Estimates, from a fitted model

For each compound: ML-estimated thermal conductivity [W/(m K)]; ML-estimated enthalpy of formation [eV/atom]; ML-estimated coefficient of thermal expansion [10⁻⁶/K]; ML-estimated bulk modulus [gigapascals]; ML-estimated shear modulus [GPa]
Ag₄SBr₂O₂: 0.384 -0.52 22.8 37.2 10
Mg3Sb4Pd3 [I-43d]: 13.6 -0.57 14.2 81 30
BeSiAs2: 63 -0.29 5.3 87 60
Gd₄Ti₄Nb₂O₁₉: 1.77 -3.4 7.5 157 68
Ag₉Se₅Tl: 0.194 -0.15 21.9 54 13
CaMg2P2 [P-3m1]: 6.6 -1.1 12.9 58 43
Ca5Ga2Bi6 [Pbam]: 5.9 -0.71 18.3 40.5 21
KAg₅O₃: 1.04 -0.43 17.1 55 14